Estimates for ideal, clean interfaces

With ML-r2SCAN+rVV10, we obtain for RuAl(110) on HfSiO4(101) (zircon structure) (remark: this method failed a lab check: a work of adhesion's change between two substrates) a W_sep of 1.36 J/m2. Calculations on Pnma PdGe(101) on Pbam Y4C5(110) with ML-r2SCAN+rVV10 yield a W_sep of 1.96 J/m2. With ML-r2SCAN+rVV10, we obtain for BaZnF4(110) (Cmc21) covered by Zr5Te4(110) (I4/m) (remark: this method failed a lab check: work of separation) a W_sep of 0.84 J/m2. With ML-r2SCAN+rVV10, we obtain for Pm-3m YAg(110) on Im-3m V(100) a W_sep of 2.81 J/m2. With ML-r2SCAN+rVV10, we obtain for the MgAl2O4(001) (spinel type)–Na(110) interface (remark: this method failed a lab check: a work of adhesion's change between two substrates) a W_sep of 0.41 J/m2. Calculations on TaN(11-20) (P-62m) covered by ScPt3(100) (Pm-3m) with ML-r2SCAN+rVV10 yield a W_sep of 2.92 J/m2. With ML-r2SCAN+rVV10, we obtain for the Al2O3(01−12) (corundum structure)–Sr(001) interface (remark: this method failed a lab check: a work of adhesion's change between two substrates) a W_sep of 0.87 J/m2. Calculations on Hf3Si2(110) (P4/mbm) covered by InBi(001) (P4/nmm) with ML-r2SCAN+rVV10 yield a W_sep of 2.33 J/m2. With ML-r2SCAN+rVV10, we obtain for P63mc ZnO(0001)A on F-43m SiC(111)A a W_sep of 5.7 J/m2. With ML-r2SCAN+rVV10, we obtain for SiS2(110) (Ibam) covered by Tl(10-10) (P63/mmc) (remark: this method failed a lab check: work of separation) a W_sep of 0.26 J/m2. With ML-r2SCAN+rVV10, we obtain for SrMg2Sb2(0001) (P-3m1) covered by MoSi2(110) (I4/mmm) (remark: this method failed a lab check: work of separation) a W_sep of 1.53 J/m2. With ML-r2SCAN+rVV10, we obtain for ZrSe2(0001) (P-3m1) covered by Nb3S4(11-20) (P63/m) (remark: this method failed a lab check: work of separation) a W_sep of 0.32 J/m2. With ML-r2SCAN+rVV10, we obtain for Co(10-11) (P63/mmc) covered by TaRu(101) (P4/mmm) a W_sep of 4.91 J/m2. With ML-r2SCAN+rVV10, we obtain for I4/mmm TiGa3(101) on I-42d AgGaTe2(110) (remark: this method failed a lab check: work of separation) a W_sep of 1.31 J/m2. With ML-r2SCAN+rVV10, we obtain for BaSe3(100) (P-421m) covered by TiRu(100) (Pm-3m) (remark: this method failed a lab check: work of separation) a W_sep of 3.59 J/m2. Calculations on LiPb(10-11) (R-3m) covered by PtCoO2(0001) (R-3m) with ML-r2SCAN+rVV10 yield a W_sep of 3.88 J/m2. With ML-r2SCAN+rVV10, we obtain for the YB6(111) (calcium hexaboride type)–Ti(0001) interface (remark: this method has passed no lab check, and failed one on pairs that react) a W_sep of 3.88 J/m2. Calculations on Cmcm HfSi2(001) on Fm-3m ThN(100) with ML-r2SCAN+rVV10 yield a W_sep of 2.02 J/m2. Calculations on Mg2Sn(110) (Fm-3m) covered by BeTe(110) (F-43m) with ML-r2SCAN+rVV10 yield a W_sep of 0.32 J/m2. Calculations on CaGeN2(110) (I-42d) covered by Ag2BaSnSe4(001) (I222) with ML-r2SCAN+rVV10 yield a W_sep of 0.7 J/m2. With ML-r2SCAN+rVV10, we obtain for TaRuSb(110) (F-43m) covered by Hf5Te4(100) (I4/m) (remark: this method failed a lab check: work of separation) a W_sep of 1.99 J/m2. With ML-r2SCAN+rVV10, we obtain for F-43m CuI(110) on R-3 MnTiO3(10-14) a W_sep of 0.4 J/m2. With ML-r2SCAN+rVV10, we obtain for YPt3(110) (Pm-3m) covered by Bi2Ir2O7(110) (Fd-3m) a W_sep of 3.02 J/m2. Calculations on ThOTe(001) (P4/nmm) covered by YGe3(001) (Cmcm) with ML-r2SCAN+rVV10 (remark: this method failed a lab check: work of separation) yield a W_sep of 0.45 J/m2. With ML-r2SCAN+rVV10, we obtain for Pm-3m YZn(100) on P42/mnm MgF2(101) (remark: this method failed a lab check: work of separation) a W_sep of 1.08 J/m2. Calculations on Fm-3m Rb2O(110) on Fd-3m Si(111) with ML-r2SCAN+rVV10 yield a W_sep of 1.82 J/m2. With ML-r2SCAN+rVV10, we obtain for HfO2(101) (P42/nmc) covered by MoP(0001) (P-6m2) (remark: this method failed a lab check: work of separation) a W_sep of 1.94 J/m2. Calculations on RuO2(101) (P42/mnm) covered by Cr3Si(100) (Pm-3n) with ML-r2SCAN+rVV10 yield a W_sep of 3.93 J/m2. With ML-r2SCAN+rVV10, we obtain for CaMg2N2(0001) (P-3m1) covered by TiN(100) (Fm-3m) (remark: this method failed a lab check: work of separation) a W_sep of 1.35 J/m2. With ML-r2SCAN+rVV10, we obtain for NaI(100) (Fm-3m) covered by TiB(001) (Pnma) (remark: this method failed a lab check: work of separation) a W_sep of 0.82 J/m2. With ML-r2SCAN+rVV10, we obtain for Si2N2O(110) (Cmc21) covered by MgTiO3(01-12) (R-3) a W_sep of 3.11 J/m2. With ML-r2SCAN+rVV10, we obtain for the Sr-terminated SrMoO3(001) (cubic perovskite type)–Ca(111) interface (remark: this method has passed no lab check, and failed one on pairs that react) a W_sep of 1.09 J/m2.